These notes report only estimates from a machine-learned model of what the named methods would give, not calculations or measurements. Some random noise has been added.

Method: surrogate HSE06; property: pair binding strength (energy by which the neutral pair lies below its separate neutral constituents); structure: Sr occupying one Si site and the Re_Si substitutional defect side by side in silicon; value: about 2.5 eV.
Result for a defect pair in SiGe, ordered as zinc blende (the real alloy is random) with one Br atom in place of a host Si atom next to the Sr-on-Si substitution, surrogate HSE06 level, defect binding energy (pair and separate parts all uncharged, positive means bound): 1.3 eV.
In surrogate HSE06, the interstitial trapping energy (energy before capture minus energy after, neutral charge states throughout) associated with the complex formed when C at an interstitial site joins the dopant-decorated vacancy CV in Ge is about 3.5 eV.
With exchange and correlation described by surrogate HSE06, the binding energy of the added interstitial for a cluster of four Al substituted next to a vacancy in germanium after capturing interstitial Cu (remark: all defects neutral) is 2.02 eV.
This section concerns the nearest-neighbour pair of the Re-on-Ge substitution and substitutional Pd on the Si site in SiGe, ordered as zinc blende (the real alloy is random), whose binding energy (drop in energy from two distant neutral defects to one neutral pair) in surrogate HSE06 is 0.5 eV.
For the association energy (energy released on pairing, with all species neutral) for substitutional F on the Ge site in the first coordination shell of an interstitial vanadium atom in SiGe, ordered as zinc blende (the real alloy is random), the surrogate HSE06 value is 2.62 eV.
For the N interstitial in the first coordination shell of one B atom in an interstitial position in SiGe, ordered as zinc blende (the real alloy is random), surrogate HSE06 gives the binding energy (drop in energy from two distant neutral defects to one neutral pair) as 3.13 eV.
Density functional theory with surrogate HSE06 puts the defect binding energy (pair and separate parts all uncharged, positive means bound) for Ta substituting for Ge and the Mn_i defect in adjacent positions in the Ge (Fd-3m) lattice at 2.08 eV.
